A fitted model's guesses for known or invented materials

Ca3Pu2Hf4Mn6N3 (space group I4/mmm) by ML-r²SCAN -> plasma frequency ω_p 1.58 eV
BiRh6Pt5 (space group #65) by ML-r²SCAN -> plasma frequency ω_p 4.26 eV
PtPd2Sr2 (space group #71) by ML-r²SCAN -> plasma frequency ω_p 2.81 eV
Al3Cu2Ca (space group #191) by ML-r²SCAN -> ħω_p (r²SCAN) 5.54 eV
Rh2Pt3Fe3 (space group #47) by ML-r²SCAN -> plasma frequency ω_p 4.75 eV
Nb3C3Sb (space group #160) by ML-r²SCAN -> plasma frequency ω_p 4.35 eV
Te9In2Ga (space group #123) by ML-r²SCAN -> plasma frequency ω_p 4.57 eV
Sc5PtZn4 (space group P4/mmm) by ML-r²SCAN -> plasma frequency ω_p 4.08 eV
Au3Pt4Pd9Co3Eu6 (space group #63) by ML-r²SCAN -> plasma frequency ω_p 2.32 eV
Au9Pd3La (space group #146) by ML-r²SCAN -> plasma frequency ω_p 3.73 eV
Be4Ni5Si2 (space group #47) by ML-r²SCAN, from the Fermi surface -> average plasma frequency 5.08 eV
Sr2Mg3Au9 (space group C2) by ML-r²SCAN -> plasma frequency ω_p 4.40 eV
Al5Cu7Zr (space group #44) by ML-r²SCAN -> plasma frequency ω_p 4.27 eV
CrPrAs2 (space group #166) by ML-r²SCAN -> plasma frequency ω_p 1.58 eV
Zr8C3O2 (space group #12) by ML-r²SCAN -> plasma frequency ω_p 2.57 eV
Sn3AlAu2 (space group #9) by ML-r²SCAN+rVV10 -> plasma frequency ω_p 4.63 eV
Au2MgY (space group #143) by ML-r²SCAN -> plasma frequency ω_p 3.13 eV
Ru4MnV3 (space group #166) by ML-r²SCAN -> plasma frequency ω_p 3.12 eV
La8Sb5P (space group I-4) by ML-r²SCAN+rVV10 -> plasma frequency ω_p 1.80 eV
Sn8Ni3Y3 (space group #71) by ML-r²SCAN -> plasma frequency ω_p 3.04 eV
Al2Mg15N2 (space group #156) by ML-r²SCAN -> plasma frequency ω_p 4.20 eV
EuY2Si2Bi9P3 (space group #6) by ML-r²SCAN+rVV10 -> plasma frequency ω_p 2.52 eV
Ir5Fe3 (space group #123) by ML-r²SCAN -> plasma frequency ω_p 4.17 eV
Zn4Fe2Ni2Pd7 (space group C2/m) by ML-r²SCAN -> plasma frequency ω_p 4.38 eV